Learned estimates of DFT results.

[ML-r2SCAN+rVV10 with HSE06 band edges] beryllium (0001) on shcherbinaite-type vanadium pentoxide (001): n-type SBH = 0.46 eV
[ML-r2SCAN with HSE06's shift] amorphous hafnium tellurium barium oxide (Te/(Hf+Te+Ba) = 0.2, Ba/(Hf+Te+Ba) = 0.07) (remark: a learned potential made the glass; this method failed a lab check): estimated Tauc optical gap = 4.26 eV
[ML-r2SCAN, quasi-harmonic to first order] hexagonal titanium tantalum boride Ti₅Ta₃B in P6₃/mcm, no. 193: average linear CTE at 300 K (r2SCAN) = 6.8 10⁻⁶/K
[an ML model of the study of a defect (r2SCAN+rVV10, against HSE06's band edges)] monoclinic Sb₂AsS₂ in C2/m, no. 12, hydrogen interstitial (Hᵢ) (remark: further charges may be stable): E_f(defect) at E_F = (E_V + E_C)/2 for the most favorable chemical potentials = 1.27 eV
[ML-r2SCAN+rVV10] orthorhombic Y₅P₄Te in Immm, no. 71: shear modulus G = 60 GPa
[ML-r2SCAN+rVV10] cubic barium telluride (100) covered by trigonal CaMg₂Sb₂ (0001) (remark: this method failed a lab check): ideal work of separation (W_sep) = 0.62 J/m²
[ML-r²SCAN] hafnium digermanide on a cadmium telluride (001) substrate: interfacial energy = 0.29 J/m²
[ML-RPBE] (101̄0) hexagonal Zr₅CSb₃ surface in P6₃/mcm, no. 193: hydrogen adsorption energy calculated with the RPBE functional = -0.76 eV
[ML-r2SCAN+rVV10] triclinic C₁₂H₂₀MgN₂ in P1̄, no. 2: m_e* = 4.8 m₀
[ML-r2SCAN+rVV10] LuI₃ bilayer (remark: this method failed a lab check): work of adhesion (W_ad) = 0.185 J/m²
[ML-r2SCAN+U] orthorhombic intermetallic UW₃Ca₁₁ in Pmma, no. 51: formation energy from the elements = 0.14 eV per atom
[ML-r2SCAN+U] rhombohedral magnesium iridium fluoride MgIrF₆ in R3̄, no. 148 (remark: without LO-TO splitting): highest-frequency Γ mode without LO–TO splitting = 639 cm^-1